Mg7 Y1 Zn5 (Imm2) / ML-r²SCAN / ωp: 4.68 eV
PbS3 in bilayer form / ML-r2SCAN+rVV10 (remark: this method failed a lab check) / separation work: 0.337 J/m2
ZnTe(001)/Zr2Ni interface / ML-r²SCAN / interface energy: 0.08 J/m2
Cr1 Dy2 O12 Y4 (P-1) / ML-r²SCAN (remark: without LO-TO splitting) / highest phonon wavenumber at q = 0 (without LO–TO splitting): 760 cm-1